At the ML model of a dielectric-dependent hybrid+SOC level, the interface of La₀.₅Y₀.₅Sc₀.₂₅In₀.₇₅O₃ with KTaₓSb₁₋ₓO₃ (x = 0.25) on a (001) PbTiO₃ substrate (remark: this method failed a lab check) shows a hole barrier from La₀.₅Y₀.₅Sc₀.₂₅In₀.₇₅O₃ into KTa₀.₂₅Sb₀.₇₅O₃ of 0.71 eV.

At the ML-r²SCAN level, Sr₃Pt₄Ga₄ (space group Immm, #71) shows a shear modulus of 26.0 GPa.

According to ML-r2SCAN with HSE06 band edges, an indium-on-selenium antisite defect (InSe) in LiInSe₂ (lithium indium diselenide) (space group R-3m, #166) (remark: further charges may be stable) has a donor level (1+/0) above Ev of 1.51 eV.

According to ML-r2SCAN+D3, amorphous Ge30Sb18Se52 (remark: a learned potential made the glass) has a formation energy of -0.12 eV per atom.

At the ML-r²SCAN level, the (210) facet of CaMgIr (space group Pnma, #62) shows a surface energy γ of 1.00 J/m2.

At the ML-r2SCAN+rVV10 level, PbPtHo (space group P2₁3, #198) shows a ΔHf of -0.91 eV per atom.

According to ML-r2SCAN+rVV10, amorphous tellurium barium silicon oxide (Ba/(Te+Ba+Si) = 0.34, Si/(Te+Ba+Si) = 0.24) (remark: a learned potential made the glass) has a volumetric mass density of 4.86 g/cm3.

According to ML-G0W0 with spin-orbit coupling, PbHf₂O₅ (space group Cmmm, #65) has a predicted band-gap energy of 3.31 eV.